Surrogate-model predictions

Crystal & Functional & Remark & Ideal work of separation [J/m2] \\
\hline
cubic LiCl (100) with a cubic MgAu (110) overlayer & ML-r2SCAN+rVV10 & this method failed a lab check: work of separation & 0.34 \\
Pm-3n Nb3Pt(110) on R-3c LaAlO3(11-20) & ML-r2SCAN+rVV10 & this method failed a lab check: work of separation & 2.19 \\
hexagonal Ti$_{2}$AlN (0001) with a hexagonal Ru (10$\bar{1}$0) overlayer & ML-r2SCAN+rVV10 & - & 6.21 \\
HfO$_{2}$ (100) (Pca2$_{1}$) with a hexagonal AlTi$_{4}$N$_{3}$ (0001) overlayer & ML-r2SCAN+rVV10 & this method failed a lab check: work of separation & 2.92 \\
cubic OsSi (110) with a cubic Ca$_{3}$SnO (110) overlayer & ML-r2SCAN+rVV10 & - & 2.14 \\
orthorhombic Ca$_{3}$SiO (100) with a cubic BP (110) overlayer & ML-r2SCAN+rVV10 & - & 1.21 \\
cubic Ti$_{2}$C (111) with a rhombohedral Y$_{2}$C (0001) overlayer & ML-r2SCAN+rVV10 & - & 3.38 \\
rhombohedral As (0001) with a cubic TiIr$_{3}$ (100) overlayer & ML-r2SCAN+rVV10 & - & 2.47 \\
tetragonal CuBSe$_{2}$ (101) with a cubic MgAu (110) overlayer & ML-r2SCAN+rVV10 & this method failed a lab check: work of separation & 1.14 \\
cubic PrMg (100) with a cubic Ag (111) overlayer & ML-r2SCAN+rVV10 & - & 1.81 \\
hexagonal TaS$_{2}$ (0001) with a cubic YIr$_{2}$ (111) overlayer & ML-r2SCAN+rVV10 & - & 2.51 \\
orthorhombic PdSi (101) with a tetragonal Nb$_{4}$N$_{5}$ (100) overlayer & ML-r2SCAN+rVV10 & - & 1.97 \\